Machine-learning estimates, not calculations

When orthorhombic HfGeTe₄ (010) on top of cubic KMgH₃ (110) is calculated with surrogate r²SCAN+rVV10, the work per unit area to separate the interface into two free surfaces is 0.49 J/m2.

We ran surrogate r²SCAN+rVV10 on P63/mmc Ru2B3(10-12) on Pm-3m MgPd(100) and found that its work per unit area to separate the interface into two free surfaces is 3.31 J/m2.